# Values estimated by a neural network for known or invented materials

the (101) ordered Sr0.75Ca0.25O2 surface (space group I4/mcm, #140) was studied in ML-r2SCAN meta-GGA, where its ionization potential equals 4.01 eV.
The (-211) surface of RaZr6O13 (space group P-1) was studied in ML-r2SCAN meta-GGA, where its ionization potential equals 6.40 eV.
The (10-11) surface of K6CdAs2Se (space group R-3m) was studied in ML-r2SCAN+rVV10, where its ionization potential equals 2.42 eV.
Within ML-r2SCAN meta-GGA, the (120) ordered SrMg1.5Zn0.5N2 surface (space group Amm2, #38) is found to have an ionization potential of 2.90 eV.